These calculated values have been blurred a little, so none is exact.

Result for vacancy-mediated Co diffusion on the Cu sublattice in fcc Cu, approximate r²SCAN level, diffusional activation energy: 2.0 eV.
Going by approximate HSE06, the pair binding energy (> 0 is attractive) for neutral defects for Be at the Ga position next to C at the As position (BeGa–CAs) in zincblende GaAs should be about -0.57 eV.
With the approximate HSE06 functional, the Em along [0 0 1] for interstitial B (B_i) diffusion in β-Si3N4 (q = -1) works out to 0.89 eV.
System: Si at the Zr position next to a F interstitial (Si_Zr–F_i) in monoclinic ZrO2 (P2_1/c) (remark: some electrons of Si_Zr–F_i(-3) may be the host's own; Si_Zr–F_i can rearrange into a lower defect; some electrons of Si_Zr(-2) may be the host's own; F_i can rearrange into a lower defect); functional: approximate HSE06; pair binding energy (> 0 is attractive) for Si_Zr[2−] + F_i[−] → (Si_Zr–F_i)[3−]: about 0.24 eV.
The short answer is that the approximate HSE06 pair binding energy (> 0 is attractive) for C_Si[2−] + Ti_Si[−] → (C_Si–Ti_Si)[3−] for C at the Si position next to Ti at the Si position (CSi–TiSi) in β-Si3N4 (P6_3/m) is 0.03 eV.
Approximate r2SCAN+rVV10 with HSE06 band edges | a vertical GeI2/HfS3 heterostructure of monolayers | conduction band offset Ec(GeI2) − Ec(HfS3) | about 1.3 eV
The pair binding energy (> 0 is attractive) for neutral defects obtained with approximate HSE06 for Cl on O's site next to F on O's site in beta-Ga2O3 (C2/m) is -0.9 eV.
In approximate r²SCAN, the E(Si site, 6th atomic layer of Si) − E(main interface site) associated with lead substituted for germanium or silicon at the interface of Si0.75Ge0.25 grown on Si(001) (1.69×10¹⁴ cm⁻²) (remark: the alloy is an ordered stand-in) is -0.03 eV.
Our approximate PBE0 estimate of the trap level Et − Ev (0/−) for Al at the Hf position next to Sr at the Hf position (AlHf–SrHf) in monoclinic HfO2 (P2_1/c) (remark: the host may rearrange around Al_Hf–Sr_Hf(0); the host may rearrange around Al_Hf–Sr_Hf(-1)) is about 1.52 eV.
What does approximate r2SCAN+rVV10 with HSE06 band edges give for the valence band offset Ev(InSe) − Ev(PtTeSe) of a vertical PtTeSe/InSe heterostructure of monolayers (remark: this method failed a lab check: barrier for holes)? -1.44 eV.
In the approximate HSE06+SOC description of the Sb_Ge defect with 5 Ti, 1 Ge and 1 Si neighbours in amorphous Ti0.50(Si,Ge)0.50 at its contact with the Si0.5Ge0.5 substrate (site 6, wide sample 4), the ΦBn shift is 0.02 eV.
In the case of thortveitite-structured Y2Si2O7(111) covered by Sn(100) (remark: this method failed a lab check: a work of adhesion's change between two substrates), the W_sep from approximate r2SCAN+rVV10 is about 0.51 J/m^2.
The value we adopt for the approximate r2SCAN+rVV10 unrelaxed interfacial cleavage energy of 1L WS2 contacted by Ag(110) is about 0.56 J/m^2.
If you need the migration barrier within the (0 0 1) plane for interstitial S (S_i) diffusion in hexagonal La2O3 (q = +2), approximate r²SCAN gives about 1.1 eV.
Estimated pair binding energy (> 0 is attractive) for F_O[+] + N_O[0] → (F_O–N_O)[+] for F at the O position next to N at the O position (FO–NO) in α-Al2O3 (approximate HSE06): 0.17 eV.
Here the trap depth Ec − Et (0/−) for Cl at the C position next to a N interstitial (Cl_C–N_i) in 4H-SiC is given by approximate HSE06 as about 0.24 eV.
Q: What is the approximate r²SCAN migration barrier ΔEm in all three dimensions (upper limit) for vacancy-mediated Cl diffusion on the O sublattice in hexagonal La2O3 (q = +1) (remark: If the spin changes on the way, to 2 unpaired electrons, the barrier in r2SCAN could be as low as 2.40 eV; If the spin changes on the way, to 2 unpaired electrons, the barrier in HSE06 could be as low as 2.57 eV)? A: about 2.88 eV.
